Surrogate-model predictions for materials that may not exist (not calculations)

Crystal; Symmetry; System; Theory; Remark; E(0/1+) - E_VBM [eV]
orthorhombic BaZnF4 (barium zinc fluoride); Cmc2_1; sulfur substitutional on fluorine (SF); ML-DFT-HSE06; further charges may be stable; 2.3